At the ML-r²SCAN and r²SCAN+rVV10 level, Rb2AlInTe2S2 [P-1] shows a high-frequency dielectric constant of 4.44. At the ML-HSE06 level, HgAg2SiO4 [P-31m, #162] shows a high-frequency dielectric constant of 4.49. According to ML-HSE06, Pb14Co7Ga6Se6S12F24 [C2/m, #12] has a high-frequency dielectric constant of 5.57. According to ML-HSE06, Co9Ti3Si16B2O50 [P-1] has a high-frequency dielectric constant of 2.90. According to ML-r2SCAN, Ca3CdZnP2Se2 [R3m] has a r2SCAN electronic dielectric constant of 7.27. At the ML-r2SCAN level, Li3Ag14HBr18 [P31m] shows a r2SCAN electronic dielectric constant of 3.88. At the ML-HSE06 level, Li4MgN6H12 [C222_1, #20] shows a high-frequency dielectric constant of 2.51. At the ML-r2SCAN level, Sr24Nb15O64As [R3m, #160] shows a high-frequency dielectric constant of 3.41. According to ML-r2SCAN, TaCuAg2Te4 [P-42m, #111] has a r2SCAN electronic dielectric constant of 7.17. According to ML-r2SCAN, BiAl2K3Sb4 [R3m, #160] has a r2SCAN electronic dielectric constant of 9.5. According to ML-r2SCAN, InBe4Ac3Te2S8 [P-1, #2] has a r2SCAN electronic dielectric constant of 6.49. At the ML-r2SCAN level, Mg4Sb5O17 [P-1, #2] shows a r2SCAN electronic dielectric constant of 4.10. At the ML-r2SCAN level, Bi15YO24 [Pm, #6] shows a r2SCAN electronic dielectric constant of 5.73. According to ML-r2SCAN, LuLiSe2 [P-1, #2] has a r2SCAN electronic dielectric constant of 6.10. According to ML-r²SCAN and r²SCAN+rVV10, Sb2AsS2 [C2/m, #12] has a high-frequency dielectric constant of 15.0. According to ML-HSE06, NiCaF5 [C2/c, #15] has a high-frequency dielectric constant of 2.39. According to ML-HSE06, GaAgLa2S5 [Cmc2_1, #36] has a high-frequency dielectric constant of 6.77. According to ML-r2SCAN, ordered Ni2SbIBr0.5Cl1.5O3 [P-1, #2] has a r2SCAN electronic dielectric constant of 4.30. According to ML-HSE06, NiMn5O12 [C2/m] has a high-frequency dielectric constant of 6.88. According to ML-r²SCAN and r²SCAN+rVV10, ThSe2 (thorium diselenide) [Fd-3m, #227] has a high-frequency dielectric constant of 7.04. At the ML-r²SCAN and HSE06 level, MoRbO2F3 [Imma, #74] shows a high-frequency dielectric constant of 2.40. According to ML-r²SCAN+U and HSE06, ScCrB2O6 [R-3, #148] has a high-frequency dielectric constant of 3.70. According to ML-HSE06, ZnHoCsO3 [Cmcm, #63] has a high-frequency dielectric constant of 3.34. According to ML-HSE06, CoMn2O5 [P21/c] has a high-frequency dielectric constant of 7.44.